# Estimates from a network trained on simulations for known or invented materials (not first-principles results)

When SrAl2As2O7 (space group Pmm2, #25) is calculated with ML-r2SCAN (remark: without LO-TO splitting), the maximum zone-center phonon frequency (no LO-TO splitting) is 988 cm-1.
When Y2Hf3Te2 (space group I4/mmm, #139) is calculated with ML-r2SCAN (remark: without LO-TO splitting), the maximum zone-center phonon frequency (no LO-TO splitting) is 187 cm-1.
We ran ML-r2SCAN on ordered Rb0.5K0.5C (space group Pnma, #62) (remark: without LO-TO splitting) and found that its maximum zone-center phonon frequency (no LO-TO splitting) is 1793 cm-1.
We ran ML-r²SCAN+rVV10 on PtSnSe4 (space group C2/m, #12) (remark: without LO-TO splitting) and found that its maximum zone-center phonon frequency (no LO-TO splitting) is 235 cm-1.
When Mg2NiNb2O8 (space group C2/c) is calculated with ML-r²SCAN+U (remark: without LO-TO splitting), the maximum zone-center phonon frequency (no LO-TO splitting) is 831 cm-1.
When Cu2BiAlSe4 (space group I-4) is calculated with ML-r2SCAN (remark: without LO-TO splitting), the maximum zone-center phonon frequency (no LO-TO splitting) is 337 cm-1.
When Nd4ZnCuGe7Pd7 (space group C2/m, #12) is calculated with ML-r2SCAN (remark: without LO-TO splitting), the maximum zone-center phonon frequency (no LO-TO splitting) is 250 cm-1.
We ran ML-r2SCAN on Sr3GeO (space group Pnma) (remark: without LO-TO splitting) and found that its maximum zone-center phonon frequency (no LO-TO splitting) is 359 cm-1.
When Cs2RbAlF6 (space group R-3m, #166) is calculated with ML-r2SCAN (remark: without LO-TO splitting), the maximum zone-center phonon frequency (no LO-TO splitting) is 607 cm-1.
When K2Dy4Cu4Se9 (space group C2/m, #12) is calculated with ML-r²SCAN+rVV10 (remark: without LO-TO splitting), the maximum zone-center phonon frequency (no LO-TO splitting) is 216 cm-1.
We ran ML-r2SCAN on Y4Ga2O9 (space group P21/c, #14) (remark: without LO-TO splitting) and found that its maximum zone-center phonon frequency (no LO-TO splitting) is 795 cm-1.
We ran ML-r2SCAN on Rb6Co3Ag2S7 (space group P-1, #2) (remark: without LO-TO splitting) and found that its maximum zone-center phonon frequency (no LO-TO splitting) is 343 cm-1.
We ran ML-r²SCAN+rVV10 on NaSc4Ge3Te2Se9 (space group Cmcm, #63) (remark: without LO-TO splitting) and found that its maximum zone-center phonon frequency (no LO-TO splitting) is 296 cm-1.
When Zr2Cu3Ru (space group C2/m, #12) is calculated with ML-r2SCAN (remark: without LO-TO splitting), the maximum zone-center phonon frequency (no LO-TO splitting) is 270 cm-1.
We ran ML-r2SCAN on Pd15S (space group Pm-3m, #221) (remark: without LO-TO splitting) and found that its maximum zone-center phonon frequency (no LO-TO splitting) is 261 cm-1.
We ran ML-r2SCAN on Al22In2Po17S17 (space group Pmmn, #59) (remark: without LO-TO splitting) and found that its maximum zone-center phonon frequency (no LO-TO splitting) is 534 cm-1.